ML-r2SCAN predicts that the (101̄2) hexagonal Sc₃NiGa₂Al₃ surface in #194 has a surface energy γ of 1.6 J m-2.
ML-r2SCAN gives Ba2Si in Pnma a plasma energy of 0.3 eV.